| Compound | Method | Remark | Static dielectric constant |
|---|---|---|---|
| amorphous Al70Co30 oxide | ML-r2SCAN meta-GGA | a learned potential made the glass | 10 |
| a-Si$_{0.48}$B$_{0.38}$Y$_{0.14}$O$_{1.59}$N$_{0.1}$ | ML-r2SCAN meta-GGA | a learned potential made the glass | 5.7 |
| a-Ti$_{0.73}$Mg$_{0.15}$Ba$_{0.12}$O$_{1.26}$N$_{0.31}$ | ML-r2SCAN meta-GGA | a learned potential made the glass | 25 |
| amorphous Nb68Hf32 oxide | ML-r2SCAN meta-GGA | a learned potential made the glass | 21 |
| amorphous As35Ti65 | ML-r2SCAN meta-GGA | a learned potential made the glass | 18 |
| a-S$_{69}$Te$_{31}$ | ML-r2SCAN meta-GGA | a learned potential made the glass | 13 |
| a-GeO$_{2}$-HfO$_{2}$ (35 mol% HfO$_{2}$, balance GeO$_{2}$) | ML-r2SCAN meta-GGA | a learned potential made the glass | 10 |
| a-Li$_{2}$O-SiO$_{2}$-ZrO$_{2}$ (molar ratio 31.6:38.2:30.3) | ML-r2SCAN meta-GGA | a learned potential made the glass | 10 |
| a-Y$_{2}$O$_{3}$-Ta$_{2}$O$_{5}$-HfO$_{2}$-TiO$_{2}$ (molar ratio 27.9:19.1:30.9:22.1) | ML-r2SCAN meta-GGA | a learned potential made the glass | 20 |
| amorphous Sn64Ge36 oxide | ML-r2SCAN meta-GGA | a learned potential made the glass | 12 |
| a-Si$_{0.78}$N$_{0.09}$H$_{0.13}$ (2.341 g/cc) | ML-r2SCAN meta-GGA | a learned potential made the glass | 16 |
| a-Al$_{2}$O$_{3}$-Sc$_{2}$O$_{3}$-BaO (molar ratio 49.1:36.1:14.8) | ML-r2SCAN meta-GGA | a learned potential made the glass | 13 |
| amorphous Sc$_{2}$O$_{3}$-doped Al$_{2}$O$_{3}$ (24 mol% Sc$_{2}$O$_{3}$) | ML-r2SCAN meta-GGA | a learned potential made the glass | 11 |
| amorphous Ta80Ba13Ge7 oxide | ML-r2SCAN meta-GGA | a learned potential made the glass | 17 |
| a-Si$_{0.49}$C$_{0.34}$H$_{0.17}$ (2.415 g/cc) | ML-r2SCAN meta-GGA | a learned potential made the glass | 11 |
| amorphous Sc39Ta34Ti27 oxide | ML-r2SCAN meta-GGA | a learned potential made the glass | 22 |